formula	symmetry	theory	predicted smallest direct gap including spin–orbit coupling (SOC) [eV]
Sn10Bi10Te20Se2S3	P-3m1	ML-hybrid DFT (HSE06)	0.1